The following values are all machine-learning estimates of the named functional's results, rather than calculations or measurements. Some random noise has been added.

For the Te-N pair (Te_O–N_i) in cubic In2O3, surrogate hybrid DFT (HSE06) gives the complex binding energy (neutral pair from neutral constituents, energy cost of separating the pair) as 0.9 eV.
Within surrogate DFT (r2SCAN), the segregation energy per dopant atom for the C49-TiSi2 (C49)/SiGe(100) interface with an interstitial Hf atom (remark: an idealized interface) comes to about -2.6 eV.
The neutral-pair binding energy (positive when the pair is more stable than its separate neutral parts) obtained with surrogate hybrid DFT (HSE06) for the Ni adatom with substitutional H on the Se site as its nearest neighbour in 1L WSe2 is about 2.3 eV.
The surrogate hybrid DFT (HSE06) result for the binding energy (positive if they attract) (between neutral defects) of the (Ba_Si–Ag_i) defect complex in diamond cubic silicon (Fd-3m) is about 2.9 eV.
When a complex of a F interstitial and a Cd-on-Ge substitution in zinc-blende SiGe (alloy in an ordered configuration) is treated with surrogate hybrid DFT (HSE06), the binding energy (positive if they attract) (between neutral defects) is 1.35 eV.
Surrogate r²SCAN+rVV10 relaxed adhesion energy (work per area to split the interface, minimized over which surface keeps the impurity) for Sc-terminated ScB2(0001) covered first with Zr at an areal density of 8.1 nm^-2 and then with Bi(0001) (remark: this method has passed no lab check, and failed one on pairs that react): 2.1 J/m².
Density functional theory with surrogate r²SCAN+rVV10 puts the interfacial work of separation (both surfaces relaxed, impurity retained by the one that binds it more strongly) for an interface holding 7.8 Al atoms per square nanometre between Na(110) and SnO(001) (remark: this method failed a lab check: a work of adhesion's change between two substrates) at 0.3 J/m².
Surrogate DFT (r2SCAN) | an extra Zr atom between lattice sites at the interface between HfRu and Si(100) (remark: an idealized interface) | interfacial dopant segregation energy | -1.9 eV
The surrogate hybrid DFT (HSE06) binding energy of the added interstitial for a single C interstitial bound to the vacancy-centred BeV cluster in Ge (remark: all defects neutral) is about 4.78 eV.
Using surrogate r²SCAN+rVV10, we find that the relaxed film-substrate work of separation for the NiAl(110)-on-ThO2(111) interface carrying 6.3e14 atoms/cm² of Mn (remark: this method failed a lab check: a work of adhesion's change between two substrates) is about 1.9 J/m².
The surrogate DFT (r2SCAN) functional places the segregation energy (dopant energy at the best interface site minus that inside the semiconductor) for one C atom in place of a host Ge atom at the interface that Ge(110) forms with NbGe2 (remark: an idealized interface) at -0.6 eV.
